Surrogate-model predictions

A Mg–Te defect pair (Mg_Hf–Te_O) in monoclinic HfO2 was studied in ML-hybrid DFT (HSE06) (remark: shallow levels aren't counted), where its transition level ε(0/2-) measured from the VBM equals 2.72 eV.